Ti₃SiC₂/GaN(0001̄) interface | ML-r2SCAN with HSE06 band edges (remark: this method failed a lab check) | Schottky barrier height for electrons 0.3 eV
CaSn₃/α-Ga₂O₃(112̄0) interface | ML-r2SCAN with HSE06 band edges (remark: this method failed a lab check) | Schottky barrier height for electrons 0.8 eV
ErPt₃/InGaP₂(001) interface | ML-r2SCAN with HSE06 band edges (remark: this method failed a lab check; 4f levels left out) | Schottky barrier height for electrons 0.8 eV
FeAl/Ge(110) interface | ML-r2SCAN with HSE06 band edges (remark: this method failed a lab check) | Schottky barrier height for electrons 0.5 eV
RuZn₃/ZnTe(001) interface | ML-r2SCAN with HSE06 band edges (remark: this method failed a lab check) | Schottky barrier height for electrons 1.2 eV
Co₂Si/AlN(0001) interface | ML-r2SCAN with HSE06 band edges (remark: this method failed a lab check) | Schottky barrier height for electrons 2.5 eV
TaC/ZnO(0001̄) interface | ML-r2SCAN with HSE06 band edges (remark: this method failed a lab check) | Schottky barrier height for electrons 0.0 eV
AuGa/Si(001) interface, with interfacial Se | ML-r2SCAN with HSE06 band edges (remark: this method failed a lab check) | Schottky barrier height for electrons 0.5 eV
TaMoN/3C-SiC(110) interface | ML-r2SCAN with HSE06 band edges (remark: this method failed a lab check) | Schottky barrier height for electrons 0.5 eV
Pt₂Ge/AlGaN₂(0001̄) interface | ML-r2SCAN with HSE06 band edges (remark: this method failed a lab check) | Schottky barrier height for electrons 2.3 eV
TiGe₂/BP(110) interface | ML-r2SCAN with HSE06 band edges (remark: this method failed a lab check) | Schottky barrier height for electrons 1.2 eV
PtPb₄/AlGaN₂(101̄0) interface | ML-r2SCAN with HSE06 band edges (remark: this method failed a lab check) | Schottky barrier height for electrons 2.1 eV